Crystal  Symmetry  Theory  Result
orthorhombic Mg4Te  Pmm2  ML-r2SCAN  magnetic moment per atom 0.000 μB/atom
monoclinic Ca2YSbO6  P21/c  ML-r²SCAN and HSE06  below-bandgap Fresnel reflectance 0.094